Q: What does ML-B3LYP give for Na3Ba3GaAs4 (P63mc, #186) (remark: without LO-TO splitting)?
A: The maximum zone-center phonon frequency (no LO-TO splitting) is 226 1/cm.

Task: estimate the ML-r²SCAN+rVV10 result for Cd5TeSe4 (I-4) (remark: without LO-TO splitting).
Answer: maximum zone-center phonon frequency (no LO-TO splitting) 189 1/cm

Q: What does ML-r²SCAN give for Ca2ZnN2 (I4/mmm, #139) (remark: without LO-TO splitting)?
A: The maximum zone-center phonon frequency (no LO-TO splitting) is 704 1/cm.

Q: What does ML-r²SCAN give for Sr3Y6Sn2GeSe18 (P-1, #2) (remark: without LO-TO splitting)?
A: The maximum zone-center phonon frequency (no LO-TO splitting) is 275 1/cm.

Q: What does ML-r²SCAN give for Mg4Ga6Te13 (I-43m, #217) (remark: without LO-TO splitting)?
A: The maximum zone-center phonon frequency (no LO-TO splitting) is 273 1/cm.

Q: What does ML-r²SCAN give for BaGd4Sb2O12 (I4/m, #87) (remark: without LO-TO splitting)?
A: The maximum zone-center phonon frequency (no LO-TO splitting) is 708 1/cm.

Q: What does ML-r²SCAN give for ScZr4N4 (C2/m, #12) (remark: without LO-TO splitting)?
A: The maximum zone-center phonon frequency (no LO-TO splitting) is 551 1/cm.

Task: estimate the ML-r²SCANh result for Cs2FeTe2 (Ibam, #72) (remark: without LO-TO splitting).
Answer: maximum zone-center phonon frequency (no LO-TO splitting) 207 1/cm

Q: What does ML-r²SCAN give for Ga2GeO5 (C2/c) (remark: without LO-TO splitting)?
A: The maximum zone-center phonon frequency (no LO-TO splitting) is 819 1/cm.

Q: What does ML-HSE give for SrZrOF4 (Pbcn, #60) (remark: without LO-TO splitting)?
A: The maximum zone-center phonon frequency (no LO-TO splitting) is 727 1/cm.

Q: What does ML-r²SCAN give for PbMoO4 (I41/amd, #141) (remark: without LO-TO splitting)?
A: The maximum zone-center phonon frequency (no LO-TO splitting) is 919 1/cm.

Task: estimate the ML-r²SCANh result for Sc2SO6 (P321, #150) (remark: without LO-TO splitting).
Answer: maximum zone-center phonon frequency (no LO-TO splitting) 983 1/cm